ML estimates for materials that may not exist

V2ScK3O8 [I-42m, no. 121] by ML-r2SCAN+rVV10 shifted to the HSE06 gap => real part of the refractive index for E ∥ c at 589 nm 1.9
Ni2TiSb [P63/mmc] by ML-DFT-r2SCAN => largest gap in the vibrational density of states (VDOS) 8 cm-1